Surrogate-model predictions

P-31c Ti6O(0001) deposited on Fd-3m YIr2(111)
functional: estimated r2SCAN+rVV10
work of separation (WoS): 4.33 J/m²

P6/mmm TiB2(10-11) on Pm-3m Sr3BiN(110)
functional: estimated r2SCAN+rVV10
remark: this method failed a lab check: work of separation
work of separation (WoS): 1.26 J/m²

AgMg(110) on VB(101) (CrB structure)
functional: estimated r2SCAN+rVV10
remark: this method has passed no lab check, and failed one on pairs that react
interfacial cleavage energy: 2.46 J/m²

F-43m YPtSb(110) on I-42d CuInS2(110)
functional: estimated r2SCAN+rVV10
work of separation (WoS): 1.28 J/m²